Estimates from a network trained on simulations for real and hypothetical materials (not simulated directly)

[ML-r²SCAN+rVV10] CrZrS4 (P2/m): spin polarisation of current = 59 %